Estimates, from a fitted model

# ML-estimated atomic volume [Å³/atom]
NO₂Pr₅Se₄ is 23
AgO₆SV is 12.6
Cs2PtC4Br2N4 is 24
Ce2Pt17 is 16.7
YGe2Au is 19.7
I₂O₁₀Zn₅ is 13.8
NO₄Se₉Ti₃Zn₃ is 22
GdTlAg (P-62m) is 24
C₁₃K₃N₁₄Ni₄Rb₃ is 18.7
AsNbSnV is 17.5
Sr3Ru7B2 is 17.4
Co3NF3 is 11.2
ZnH16Tl6N2Cl4O (P212121) is 15.8
PtSnY is 21
Hg₃Na₂Te₄ (#15) is 31
Cu₂CoSn₀.₉Hf₀.₁Se₄ is 23